Approximate values from a learned model for possibly hypothetical materials (not simulated directly):

We ran ML-r2SCAN+rVV10 on trigonal MgBr2(0001) with a hexagonal Dy(0001) overlayer (remark: this method failed a lab check) and found that its W_sep is 0.30 J/m^2.
We ran ML-r²SCAN on the BaAl3 (10-13) surface (P6_3/mmc) and found that its surface energy is 0.74 J/m^2.
When glassy Si0.51Sc0.31La0.18O1.755 is calculated with ML-HSE06 (remark: a learned potential made the glass), the estimated gap with tail states is 5.69 eV.
When glassy Ge0.15Sb0.14Te0.71 is calculated with ML-r2SCAN with HSE06's shift (remark: a learned potential made the glass; this method failed a lab check), the estimated optical band gap Eg from the Tauc plot is 0.54 eV.